Estimates for ideal, clean interfaces

Crystal & Theory & Remark & Result \\
\hline
Pd (001) bonded to MgTiO₃ (101̄4) & ML-estimated r²SCAN+rVV10 & this method failed a lab check: a work of adhesion's change between two substrates & interface separation energy 1.12 J m-2 \\
cubic Na (110) deposited on cubic BaTe (100) & ML-estimated r²SCAN+rVV10 & this method failed a lab check: work of separation & work of separation per unit area 0.32 J m-2 \\
hexagonal CrSb (101̄0) deposited on cubic NiAl (110) & ML-estimated r²SCAN+rVV10 & - & work of separation per unit area 2.02 J m-2 \\
orthorhombic VB (111) deposited on tetragonal RuIn₃ (101) & ML-estimated r²SCAN+rVV10 & this method failed a lab check: work of separation & work of separation per unit area 2.77 J m-2 \\